Surrogate-model predictions

Task: estimate the surrogate r2SCAN+rVV10 result for Im-3m Nb(110) on I4/mcm W2B(001).
Answer: work per unit area to separate the interface into two free surfaces 5.7 J m⁻²

Q: What does surrogate r2SCAN+rVV10 give for MoO<sub>2</sub>(100) (P4<sub>2</sub>/mnm) grown on Ni<sub>2</sub>Si(001) (Pnma)?
A: The work per unit area to separate the interface into two free surfaces is 1.71 J m⁻².

Task: estimate the surrogate r2SCAN+rVV10 result for P63/mmc Ti2InN(10-10) on P42/mnm TiO2(100) (remark: this method failed a lab check: work of separation).
Answer: work per unit area to separate the interface into two free surfaces 1.48 J m⁻²

Task: estimate the surrogate r2SCAN+rVV10 result for HfS<sub>2</sub>(0001) (P-3m1) grown on Na<sub>2</sub>Se(111) (Fm-3m).
Answer: work per unit area to separate the interface into two free surfaces 0.31 J m⁻²

Q: What does surrogate r2SCAN+rVV10 give for PdCu<sub>3</sub>(100) (Pm-3m) grown on GeS(100) (Pnma) (remark: this method failed a lab check: work of separation)?
A: The work per unit area to separate the interface into two free surfaces is 1.46 J m⁻².

Q: What does surrogate r2SCAN+rVV10 give for Y<sub>4</sub>C<sub>5</sub>(110) (Pbam) grown on ZnSiO<sub>3</sub>(110) (C2/c) (remark: this method failed a lab check: work of separation)?
A: The work per unit area to separate the interface into two free surfaces is 1.86 J m⁻².

Task: estimate the surrogate r2SCAN+rVV10 result for Cu<sub>2</sub>CdSnTe<sub>4</sub>(001) (I-42m) grown on FeSi(100) (P2<sub>1</sub>3).
Answer: work per unit area to separate the interface into two free surfaces 1.74 J m⁻²

Q: What does surrogate r2SCAN+rVV10 give for the interface between Be(0001) and LaScO<sub>3</sub>(100) (remark: this method failed a lab check: a work of adhesion's change between two substrates)?
A: The reversible work per unit area to separate the interface into two free surfaces is 1.36 J m⁻².

Task: estimate the surrogate r2SCAN+rVV10 result for RbGeI<sub>3</sub>(100) (Pm-3m) grown on Co<sub>3</sub>O<sub>4</sub>(100) (Fd-3m).
Answer: work per unit area to separate the interface into two free surfaces 1.14 J m⁻²

Task: estimate the surrogate r2SCAN+rVV10 result for Ni<sub>2</sub>Si(100) (Pnma) grown on Sr<sub>3</sub>SiO(010) (Pnma) (remark: this method failed a lab check: work of separation).
Answer: work per unit area to separate the interface into two free surfaces 1.79 J m⁻²

Task: estimate the surrogate r2SCAN+rVV10 result for Ag<sub>2</sub>SO<sub>4</sub>(011) (Fddd) grown on NaCl(100) (Fm-3m).
Answer: work per unit area to separate the interface into two free surfaces 0.55 J m⁻²

Q: What does surrogate r2SCAN+rVV10 give for FeAs<sub>2</sub>(001) (Pnnm) grown on ZnS(110) (F-43m)?
A: The work per unit area to separate the interface into two free surfaces is 1.01 J m⁻².

Task: estimate the surrogate r2SCAN+rVV10 result for Bi2MgO6(100)/Tl2PtCl6(100).
Answer: work per unit area to separate the interface into two free surfaces 0.31 J m⁻²

Q: What does surrogate r2SCAN+rVV10 give for Cu(001) on Nb2O5(100) (B-type pentoxide structure) (remark: this method failed a lab check: a work of adhesion's change between two substrates)?
A: The reversible work per unit area to separate the interface into two free surfaces is 1.13 J m⁻².

Q: What does surrogate r2SCAN+rVV10 give for Mg(0001) (P6<sub>3</sub>/mmc) grown on ScF<sub>3</sub>(110) (Pm-3m) (remark: this method failed a lab check: work of separation)?
A: The work per unit area to separate the interface into two free surfaces is 0.46 J m⁻².

Q: What does surrogate r2SCAN+rVV10 give for Nb<sub>2</sub>O<sub>5</sub>(100) (C2/c) grown on BaCu<sub>2</sub>O<sub>2</sub>(100) (I4<sub>1</sub>/amd)?
A: The work per unit area to separate the interface into two free surfaces is 1.58 J m⁻².